Approximate values from a learned model for real and hypothetical materials (not calculations):

We ran ML-r2SCAN meta-GGA on Sc₂Zn₃ (P4/m) and found that its E_coh with spin-orbit coupling is 2.8 eV per atom.